# Estimates from a network trained on simulations (not calculations)

ML-r2SCAN with HSE06 band edges gives a sulfur-on-strontium antisite defect in AlYSr₂S₅ (Cmc2₁, no. 36) (remark: further charges may be stable) a trap level E_t − E_v (1+/0) of 0.77 eV.
ML-r2SCAN+rVV10 with HSE06 band edges gives a carbon-for-antimony substitution in B₂AlSb₃ (I4̄m2, no. 119) (remark: further charges may be stable) a trap level E_t − E_v (0/1-) of 0.02 eV.
ML-r2SCAN+rVV10 gives CuGdAlSe₂S (Cmcm, no. 63) a K_0 of 63 GPa.
ML-DFT (r2SCAN) predicts that a (010) slab of ZnSiNP (Cc, no. 9) (from the bulk band edges) has an E_vac − E_VBM of 5.72 eV.
ML-r2SCAN+rVV10 predicts that the YPt₃(111)/WN(101̄0) interface (remark: this method failed a lab check) has a work of separation W_sep of 2.53 J m-2.
ML-DFT (r2SCAN) gives AlRuFeCr (Imm2, no. 44) a predicted energy band gap of 0.00 eV.
ML-DFT (r2SCAN) predicts that LaMg3Co6B16 (P6422) has a bulk resistivity at room temperature of 55 μΩ cm.
ML-DFT (r2SCAN) gives a (221) slab of AgBa (Pm3̄m, no. 221) a workfunction of 2.31 eV.